Machine-learning estimates, not calculations

Calculations on a lithium interstitial neighboring a chromium interstitial in diamond cubic Si in Fd-3m, #227 with estimated DFT-HSE06 yield an E_b (positive if bound) for neutral defects of 0.34 eV.
Calculations on a hafnium dopant on a lanthanum site neighboring a germanium dopant on an aluminum site in rhombohedral LaAlO3 with surrogate DFT-HSE06 yield an E_b (positive if bound) for neutral defects of 0.29 eV.
With ML-predicted DFT-HSE06, we obtain for a sulfur dopant on an oxygen site neighboring an arsenic dopant on an oxygen site in β-Ga2O3 an E_b (positive if bound) for Fermi level at the host's own trapped hole's level of -3.76 eV.
Calculations on a nickel interstitial neighboring substitutional arsenic in Ge-I with ML-predicted DFT-HSE06 yield an E_b (positive if bound) for neutral defects of -0.01 eV.
With surrogate DFT-HSE06, we obtain for B on Si's site next to Ge on Si's site in 3C-SiC in F-43m an E_b (positive if bound) for E_F = E_v + E_g/2 of 0 eV.
Calculations on a chromium interstitial neighboring a beryllium dopant on an aluminum site in corundum (Al2O3) with ML-estimated DFT-HSE06 yield an E_b (positive if bound) for (Be_Al–Cr_i)^1- formed from Be_Al^1- + Cr_i^0 of 0.59 eV.
With estimated DFT-HSE06, we obtain for a sodium interstitial neighboring an aluminum dopant on a hafnium site in ordered Hf0.5Zr0.5O2 in Pc, #7 (chemically ordered alloy) an E_b (positive if bound) for neutral defects of 5.19 eV.
With estimated DFT-HSE06, we obtain for Sc on Hf's site next to interstitial vanadium (V, which isn't a vacancy) in monoclinic HfO2 in P21/c an E_b (positive if bound) for (Sc_Hf–vanadium_i)^2+ formed from Sc_Hf^1- + vanadium_i^3+ of 1.14 eV.
With ML-predicted DFT-HSE06, we obtain for a beryllium interstitial neighboring a hafnium dopant on a gallium site in wurtzite GaN in P63mc, #186 an E_b (positive if bound) for neutral defects of -0.18 eV.
With ML-DFT-HSE06, we obtain for B on Si's site next to Hf on Si's site in alpha-quartz SiO2 in P3221 an E_b (positive if bound) for (B_Si–Hf_Si)^1- formed from B_Si^1- + Hf_Si^0 of 0.31 eV.
Calculations on an yttrium dopant on a zirconium site neighboring a cadmium dopant on a zirconium site in m-ZrO2 with ML-DFT-HSE06 yield an E_b (positive if bound) for (Cd_Zr–Y_Zr)^1+ formed from Cd_Zr^1+ + Y_Zr^0 of 0.82 eV.
With surrogate DFT-HSE06, we obtain for a nitrogen vacancy neighboring an iron dopant on an aluminum site in wurtzite AlN in P63mc, #186 an E_b (positive if bound) for neutral defects of 2.61 eV.